Neural-network predictions for known or invented materials (not simulated directly)

TlAu3S2 (space group Ima2)
functional: ML-DD-r2SCANH with spin-orbit coupling
estimated band gap: 1.65 eV

V2FeCo (space group I4/mmm), neutral V vacancy, V-rich
functional: ML-r²SCAN
formation energy: 2.26 eV

monoclinic Ba2FeLaO5 (space group P21/c, no. 14)
functional: ML-r2SCAN+U
remark: without LO-TO splitting
highest zone-center phonon frequency: 694 cm-1

orthorhombic AsLiTe2 (space group Cmc21, no. 36), S_As, under the most favorable growth conditions for the defect
functional: ML-r2SCAN with HSE06 band edges
remark: further charges may be stable
formation energy with Fermi level in mid gap: 1.15 eV

orthorhombic O3PoSr(100) (space group P212121, no. 19)
functional: ML-r²SCAN
ionization energy: 5.22 eV

non-crystalline Si0.73P0.22Mg0.05Ox
functional: ML-r2SCAN with HSE06's shift
remark: a learned potential made the glass; this method failed a lab check
estimated Tauc gap: 7.61 eV

orthorhombic AgVO3·H2O (space group Pnma, no. 62), Cl_O
functional: ML-HSE06
remark: further charges may be stable
transition level above valence band (+1/0): 1.61 eV

triclinic F22Mn3Mo2Ni2 (space group P-1, no. 2)
functional: ML-HSE06
estimated band gap: 1.79 eV

Nb2C(01−12)/Mo(110) interface
functional: ML-r2SCAN+rVV10
remark: this method failed a lab check
work of separation: 4.09 J/m²

orthorhombic AgBiPdS3(010) (space group P212121, no. 19)
functional: ML-r2SCAN+D4
ionization energy: 5.49 eV

TiGa2N2 (space group P63/mmc), (10-11) surface
functional: ML-PBEsol
surface energy: 1.07 J/m2

amorphous Al58Lu24Ca18 oxide
functional: ML-r2SCAN with HSE06's shift
remark: a learned potential made the glass; this method failed a lab check
estimated Tauc gap: 5.46 eV

non-crystalline ZnWGeOx (Zn:W:Ge = 78:13:9)
functional: ML-r2SCAN+rVV10
remark: a learned potential made the glass
density: 5.83 g/cm³

orthorhombic CuSn2Sr (space group Cmmm, no. 65)
functional: ML-r²SCAN
plasma frequency: 4.63 eV

NiSb on In2AsP(001)
functional: ML-r²SCAN
interface energy: 0.80 J/m²

MgPd/O-terminated diamond(110) metal-semiconductor junction
functional: ML-r²SCAN
interface energy: -0.25 J/m²

LaSc0.25Al0.75O3/LaAlO3 heterojunction (substrate: PbSnO3(001))
functional: an ML model of a dielectric-dependent hybrid with spin–orbit coupling
remark: this method failed a lab check
hole barrier from the first layer into the second: -0.10 eV

monoclinic Al4Lu2O15Sr6(001) (space group C2, no. 5)
functional: ML-r²SCAN
surface energy: 1.39 J/m2

trigonal ordered Co2Ge0.5Si0.5 (space group P3m1, no. 156)
functional: ML-r²SCAN
shear modulus: 81 GPa

monoclinic H2KO4V (space group P21, no. 4)
functional: ML-r2SCAN and HSE06
static dielectric constant: 6.27

Dy2O2Te(102) [I4/mmm]/SnO2(110) [P42/mnm] interface, fit 3
functional: ML-r2SCAN+rVV10 with HSE06 band edges
remark: 4f levels left out
valence offset (film less substrate): 3.26 eV

tetragonal BeMnSe2 (space group I-42d, no. 122)
functional: ML-r²SCAN
bulk modulus: 65 GPa

PbZrO3/LaY0.25Lu0.75O3 heterojunction (substrate: BiScO3(001))
functional: an ML model of a dielectric-dependent hybrid with spin–orbit coupling
remark: this method failed a lab check
electron barrier from the first layer into the second: 2.92 eV

BaSrLaAgO6 (space group P222)
functional: ML-r²SCAN
hole mass: 3.6 m_e

hexagonal B2V (space group P6/mmm, no. 191), neutral Vac_B, μ_B at the B-rich limit
functional: ML-r²SCAN
formation energy: 0.89 eV

cubic AgLaPtSr (space group F-43m, no. 216)
functional: ML-r²SCAN
plasma frequency: 4.61 eV

tetragonal MnTe5Zn4 (space group I-4, no. 82)
functional: ML-r²SCAN
mean electron effective mass: 1.00 m_e

tetragonal Ba18FeHf8O36 (space group I4/mmm, no. 139)
functional: ML-r²SCAN
shear modulus: 64 GPa

GaAs/AlSb heterojunction (substrate: In0.4375Ga0.5625As(001))
functional: ML-HSE06 with spin–orbit coupling
remark: this method failed a lab check
electron barrier from the first layer into the second: 0.51 eV

tetragonal ordered MgAl2Sn0.5Ge1.5Os2 (space group P-4c2, no. 116)
functional: ML-r²SCAN
electronic permittivity: 18.6

triclinic CuF12Nb2 (space group P-1, no. 2)
functional: ML-r2SCAN+rVV10
formation energy: -3.09 eV/atom

monoclinic Ga5N3Ni2Sr6Zr4(111) (space group Pm, no. 6)
functional: ML-BEEF-vdW, on RPBE's structures
adsorption energy of N by BEEF-vdW: -1.37 eV